Estimates from a network trained on simulations for real and hypothetical materials (not first-principles results)

ML-r2SCAN+rVV10 run on Al₂SiO₅(101)/Cu(111) interface (remark: this method failed a lab check) finished: work of separation = 0.71 J/m²
ML-r2SCAN+rVV10 run on Li₂O(110)/Tl(0001) interface (remark: this method failed a lab check) finished: work of separation = 0.55 J/m²
ML-r2SCAN+rVV10 run on Cd(0001) on LiGaO2(010) (β-NaFeO2 structure) (remark: this method failed a lab check) finished: work of separation = 0.75 J/m²
ML-r2SCAN+rVV10 run on TaSi₂(0001)/Fe(110) interface (remark: this method failed a lab check) finished: work of separation = 4.77 J/m²
ML-r2SCAN+rVV10 run on Mo-terminated Mo₃Si(110)/In(101) interface (remark: this method failed a lab check) finished: work of separation = 2.92 J/m²
ML-r2SCAN+rVV10 run on MoB(112)/Sn(100) interface (remark: this method failed a lab check) finished: work of separation = 2.02 J/m²
ML-r2SCAN+rVV10 run on In(101) on BaSO4(100) (baryte structure) (remark: this method failed a lab check) finished: work of separation = 0.32 J/m²
ML-r2SCAN+rVV10 run on MgWO₄(1̄11)/Ir(111) interface (remark: this method failed a lab check) finished: work of separation = 1.00 J/m²
ML-r2SCAN+rVV10 run on Co(0001) on NiSi(111) (MnP structure) (remark: this method failed a lab check) finished: work of separation = 3.75 J/m²
ML-r2SCAN+rVV10 run on Ti₅Si₃(101̄0)/Na(110) interface (remark: this method failed a lab check) finished: work of separation = 1.22 J/m²
ML-r2SCAN+rVV10 run on LaAlO₃(101̄4)/Ir(001) interface (remark: this method failed a lab check) finished: work of separation = 1.76 J/m²
ML-r2SCAN+rVV10 run on Pt-terminated PtCoO₂(0001)/Rh(001) interface (remark: this method failed a lab check) finished: work of separation = 5.76 J/m²
ML-r2SCAN+rVV10 run on NbN(001)/Au(001) interface (remark: this method failed a lab check) finished: work of separation = 2.05 J/m²
ML-r2SCAN+rVV10 run on CuZn(110) on TaB(101) (CrB structure) (remark: this method failed a lab check) finished: work of separation = 3.35 J/m²
ML-r2SCAN+rVV10 run on SnO₂(100)/CuPd(110) interface (remark: this method failed a lab check) finished: work of separation = 1.37 J/m²
ML-r2SCAN+rVV10 run on Sb₂O₃(100)/Ag(111) interface (remark: this method failed a lab check) finished: work of separation = 0.36 J/m²
ML-r2SCAN+rVV10 run on RuO₂(100)/Tl(0001) interface (remark: this method failed a lab check) finished: work of separation = 1.27 J/m²
ML-r2SCAN+rVV10 run on Na(110) on Li2O(110) (antifluorite structure) (remark: this method failed a lab check) finished: work of separation = 0.47 J/m²
ML-r2SCAN+rVV10 run on Nb(110) on Li-ended LiAlO2(101) (γ-LiAlO2 structure) (remark: this method failed a lab check) finished: work of separation = 1.16 J/m²
ML-r2SCAN+rVV10 run on polar orthorhombic hafnia-structured HfO₂(100)/Co(0001) interface (remark: this method failed a lab check) finished: work of separation = 1.45 J/m²
ML-r2SCAN+rVV10 run on Ti-terminated CaTiO₃(010)/Nb(110) interface (remark: this method failed a lab check) finished: work of separation = 2.39 J/m²
ML-r2SCAN+rVV10 run on NbSi₂(112̄1)/CuAu(101) interface (remark: this method failed a lab check) finished: work of separation = 2.74 J/m²
ML-r2SCAN+rVV10 run on NbN(001)/Pt(111) interface (remark: this method failed a lab check) finished: work of separation = 3.39 J/m²
ML-r2SCAN+rVV10 run on O-terminated PtCoO₂(011̄1)/V(110) interface (remark: this method failed a lab check) finished: work of separation = 4.69 J/m²
ML-r2SCAN+rVV10 run on B-terminated NbB₂(0001)/TiN(001) interface (remark: this method failed a lab check) finished: work of separation = 2.32 J/m²
ML-r2SCAN+rVV10 run on Nb₂O₅(110)/Ga(010) interface (remark: this method failed a lab check) finished: work of separation = 0.80 J/m²
ML-r2SCAN+rVV10 run on WO₃(010)/Mo(110) interface (remark: this method failed a lab check) finished: work of separation = 1.85 J/m²
ML-r2SCAN+rVV10 run on Pb-terminated PbTiO₃(100)/Hf(0001) interface (remark: this method failed a lab check) finished: work of separation = 1.73 J/m²
ML-r2SCAN+rVV10 run on LiCl(001)/Os(0001) interface (remark: this method failed a lab check) finished: work of separation = 0.46 J/m²
ML-r2SCAN+rVV10 run on MgTiO₃(0001)/TiAl(101) interface (remark: this method failed a lab check) finished: work of separation = 1.47 J/m²
ML-r2SCAN+rVV10 run on B-terminated Mo₂B(001)/Ni(001) interface (remark: this method failed a lab check) finished: work of separation = 4.93 J/m²
ML-r2SCAN+rVV10 run on Al-terminated Ti₂AlN(0001)/Au(111) interface (remark: this method failed a lab check) finished: work of separation = 3.09 J/m²